Output of a DFT surrogate for materials that may not exist (not first-principles results):

Compound & Space group & Case & Method & Remark & Result \\
\hline
3C-Ag(111)/CaFe2O4-type SrY$_2$O$_4$(100) interface & - & - & ML-r²SCAN+rVV10 with HSE06 band edges & this method failed a lab check & E$_c$ − E$_F$ at the interface 3.21 eV \\
Fe$_4$RhAlSi$_4$ & P4mm & (113) surface & ML-RPBE & - & adsorption energy of CO calculated with the RPBE functional -1.74 eV \\
interface of KNbO$_3$ with BaSn$_x$Ti$_{1-x}$O$_3$ (x = 0.25) grown on SrTiO$_3$(001) & - & - & an ML model of a dielectric-dependent hybrid+SOC & this method failed a lab check & CBO (BaSn$_{0.25}$Ti$_{0.75}$O$_3$ relative to KNbO$_3$) 0.63 eV \\
Sr$_2$PtTiO$_6$ & P$\bar{1}$ & - & ML-DFT (r2SCAN) & - & hole mass 2.34 m₀ \\
AgAs$_2$PSe$_3$S$_3$ & P4$_1$ & - & ML-hybrid DFT (HSE06) & - & electronic dielectric constant 6.64 \\
BaCaSn$_2$O$_6$ & Pmmn & (021) surface & ML-DFT (r2SCAN) & - & ionisation energy 5.25 eV \\
Rb$_2$Ag$_2$ZrSe$_4$ & C222 & - & ML-r²SCAN+rVV10 & - & G-modulus 13.3 GPa \\
W/InGaAs$_2$(110) Schottky contact & - & - & ML-DFT (r2SCAN) & - & energy per unit interface area 1.87 J m-2 \\
Sn$_2$S$_5$ & R$\bar{3}$m & (01$\bar{1}$2) surface & ML-DFT (r2SCAN) & - & vacuum work function 5.63 eV \\
In$_2$BeSe$_4$ & P6$_3$mc & neutral vacancy on the Se sublattice, Se-rich conditions & ML-r²SCAN+rVV10 & - & ΔE$_f$ 1.70 eV \\
MgTiO$_2$F$_2$ & Pc & - & ML-DFT (r2SCAN) & - & bulk modulus 133 GPa \\
WTi electrode on a-ZrO$_2$ & - & - & ML-DFT (r2SCAN) & a learned potential made the glass; this method failed a lab check & effective work function 3.81 eV \\